Learned estimates of DFT results for possibly hypothetical materials

1. tetragonal BaSr<sub>2</sub>Mg<sub>2</sub> (P4/mbm, no. 127): ML-PBEsol with spin–orbit coupling ρ(300 K) 66 μΩ-cm